Machine-learning estimates, not calculations

cubic ScPt (111)/cubic ScF3 (110) interface | estimated r2SCAN+rVV10 (remark: this method failed a lab check: work of separation) | work of interfacial separation: 1.1 J m⁻²